Predictions of a model fitted to DFT for known or invented materials (not first-principles results)

P21/m TaS3(10-1) on Fm-3m Co2MnSi(110) by ML-r2SCAN+rVV10 (remark: this method failed a lab check) => work per unit area to separate the interface into two free surfaces 1.34 J/m^2